* Sr2FeGa3O8 in R-3m, at 300 K: ML-r²SCAN+U isotopically pure lattice thermal conductivity 3.6 W/(m K)
* hexagonal LaYCuPO<sub>2</sub> in P6<sub>3</sub>mc, no. 186, temperature: 300 K: ML-DFT (r2SCAN) isotopically pure lattice thermal conductivity 5.9 W/(m K)
* rhombohedral BeAl<sub>2</sub>O<sub>4</sub> (beryllium aluminate) in R-3, no. 148, temperature: 300: ML-DFT (r2SCAN) mean lattice thermal conductivity with one isotope of each element at 300 K by the Boltzmann equation in r2SCAN 30.5 W/(m K)
* orthorhombic NaGdTiO<sub>4</sub> in Pnma, no. 62, temperature: 300 K: ML-DFT (r2SCAN) isotopically pure lattice thermal conductivity 3.6 W/(m K)
* monoclinic La<sub>4</sub>Ga<sub>2</sub>AsN<sub>5</sub> in C2/c, no. 15, temperature: 300 K: ML-DFT (r2SCAN) isotopically pure lattice thermal conductivity 2.11 W/(m K)
* monoclinic Cs<sub>2</sub>HgSnS<sub>4</sub> in C2/c, no. 15, temperature: 300 K: ML-r²SCAN+rVV10 isotopically pure lattice thermal conductivity 0.324 W/(m K)
* stannite-type copper zinc silicon selenide: ML-r²SCAN+rVV10 mean lattice thermal conductivity with one isotope of each element at 300 K by the Boltzmann equation in r2SCAN 5.8 W/(m K)
* RbScP2S6 in Fdd2, at 300 K: ML-r²SCAN+rVV10 isotopically pure lattice thermal conductivity 0.69 W/(m K)
* monoclinic ordered ZnGeSb<sub>0.5</sub>P<sub>1.5</sub> in C2, no. 5, temperature: 300 K: ML-DFT (r2SCAN) isotopically pure lattice thermal conductivity 21.9 W/(m K)
* monoclinic Ti(NO<sub>4</sub>)F in C2/c, no. 15, temperature: 300 K: ML-r²SCAN+U isotopically pure lattice thermal conductivity 2.68 W/(m K)
* trigonal ordered Rb<sub>1.5</sub>K<sub>0.5</sub>OsO<sub>4</sub> in P-3m1, no. 164, temperature: 300 K: ML-DFT (r2SCAN) isotopically pure lattice thermal conductivity 0.58 W/(m K)
* monoclinic Na<sub>4</sub>InSbO<sub>6</sub> in C2, no. 5, temperature: 300 K: ML-r²SCAN+U isotopically pure lattice thermal conductivity 5.1 W/(m K)
* monoclinic AgVO<sub>3</sub> (silver metavanadate) in P2<sub>1</sub>/c, no. 14, temperature: 300: ML-DFT (r2SCAN) mean lattice thermal conductivity with one isotope of each element at 300 K by the Boltzmann equation in r2SCAN 0.99 W/(m K)
* tetragonal Li<sub>2</sub>SmScFe<sub>2</sub>H<sub>12</sub> in I-42d, no. 122, temperature: 300: ML-DFT (r2SCAN) mean lattice thermal conductivity with one isotope of each element at 300 K by the Boltzmann equation in r2SCAN 3.5 W/(m K)
* BiMnO(SbO4) in P-1, at 300 K: ML-r²SCAN+U isotopically pure lattice thermal conductivity 3.4 W/(m K)
* HoCs₂F₅ in Pnma, temperature: 300 K: ML-DFT (r2SCAN) isotopically pure lattice thermal conductivity 0.86 W/(m K)